Surrogate-model predictions

When cubic MgAg (110) deposited on fcc Cu (110) is calculated with surrogate r²SCAN+rVV10, the work of separation is 2.4 J/m².
When orthorhombic perovskite SrRuO3 (100) deposited on hexagonal La (0001) is calculated with surrogate r²SCAN+rVV10, the work of separation is 3.9 J/m².
When orthorhombic TaNi3 (100) deposited on tetragonal CuGaSe2 (101) is calculated with surrogate r²SCAN+rVV10 (remark: this method failed a lab check: work of separation), the work of separation is 2.1 J/m².
When bcc V (100) deposited on monoclinic NdS2 (100) is calculated with surrogate r²SCAN+rVV10 (remark: this method failed a lab check: work of separation), the work of separation is 2.5 J/m².
We ran surrogate r²SCAN+rVV10 on cubic FeCo (110) deposited on ferroelectric orthorhombic HfO2 (100) (remark: this method failed a lab check: work of separation) and found that its work of separation is 1.7 J/m².
We ran surrogate r²SCAN+rVV10 on cubic Laves phase ScNi2 (111) deposited on rhombohedral CuGaO2 (01-12) (remark: this method failed a lab check: work of separation) and found that its work of separation is 2.3 J/m².
When α-Ti3AlC2 (0001) deposited on L12 HfIr3 (111) is calculated with surrogate r²SCAN+rVV10, the work of separation is 5.2 J/m².
We ran surrogate r²SCAN+rVV10 on cubic YN (100) deposited on orthorhombic Bi2TeO6 (010) and found that its work of separation is 1.8 J/m².
When the In (101)–PbWO4 (101) interface is calculated with surrogate r²SCAN+rVV10 (remark: this method failed a lab check: a work of adhesion's change between two substrates), the work of separation is 0.4 J/m².
We ran surrogate r²SCAN+rVV10 on Cmcm HfGe2(010) on Pnma Ba3GeO(010) (remark: this method failed a lab check: work of separation) and found that its work of separation is 1.2 J/m².
When orthorhombic La2TiO5 (001) deposited on cubic ZnSe (110) is calculated with surrogate r²SCAN+rVV10, the work of separation is 1.2 J/m².
We ran surrogate r²SCAN+rVV10 on I4/mcm Co2B(101) on Fm-3m Au(110) and found that its work of separation is 2.9 J/m².
When Pnma NdGaO3(100) on P63mc GaN(11-20) is calculated with surrogate r²SCAN+rVV10, the work of separation is 2 J/m².
We ran surrogate r²SCAN+rVV10 on I4/mmm Gd2BiO2(001) on P-3m1 SiTe2(0001) and found that its work of separation is 2.4 J/m².
We ran surrogate r²SCAN+rVV10 on Pm-3m TbHg(111) on P-3m1 Ta2C(0001) and found that its work of separation is 3.1 J/m².
When orthorhombic CoB (110) deposited on hexagonal Zr (0001) is calculated with surrogate r²SCAN+rVV10, the work of separation is 4.8 J/m².
When the Zn (0001)–BeAl2O4 (101) interface is calculated with surrogate r²SCAN+rVV10 (remark: this method failed a lab check: a work of adhesion's change between two substrates), the work of separation is 0.7 J/m².
We ran surrogate r²SCAN+rVV10 on the Ce (111)–Sn-terminated Ti2SnC (0001) interface (remark: this method has passed no lab check, and failed one on pairs that react) and found that its work of separation is 2.8 J/m².
When tetragonal W2B (211) deposited on L21 Co2MnSn (110) is calculated with surrogate r²SCAN+rVV10, the work of separation is 4.3 J/m².
When P6/mmm NbB2(0001) on Cmcm ZrTe5(021) is calculated with surrogate r²SCAN+rVV10, the work of separation is 2.4 J/m².
When Fm-3m CdF2(110) on Pm-3m Ca3SnO(110) is calculated with surrogate r²SCAN+rVV10, the work of separation is 2.4 J/m².
We ran surrogate r²SCAN+rVV10 on Fm-3m Au(110) on Im-3 IrAs3(110) (remark: this method failed a lab check: work of separation) and found that its work of separation is 2 J/m².
When R-3m LiPb(01-12) on Pm-3m Pd3Sn(111) is calculated with surrogate r²SCAN+rVV10, the work of separation is 1.7 J/m².
We ran surrogate r²SCAN+rVV10 on tetragonal Pd4S (001) deposited on cubic CaTe (100) (remark: this method failed a lab check: work of separation) and found that its work of separation is 1.5 J/m².